Machine-learning estimates, not calculations

According to ML-predicted r2SCAN+rVV10, Pm-3m ZrRu (110) grown on Fm-3m BaO (100) (remark: this method failed a lab check: work of separation) has a work per unit area to separate the interface into two free surfaces of 1.27 J/m².